Surrogate-model predictions for possibly hypothetical materials (not calculations).

Q: What does ML-r2SCAN and r2SCAN+rVV10 give for As2Se5 (Fdd2)?
A: The ionic permittivity is 1.12.